Fm-3m BaO(100) on P-4m2 CdZnTe2(112) [zincblende (110)] by ML-r²SCAN+rVV10 with HSE06 band edges => hole barrier from BaO into CdZnTe2 -0.7 eV
Cu2CdSnS4(001) [I-42m] on top of Si(100) [Fd-3m] by ML-r²SCAN+rVV10 with HSE06 band edges => hole barrier from Cu2CdSnS4 into Si -0.1 eV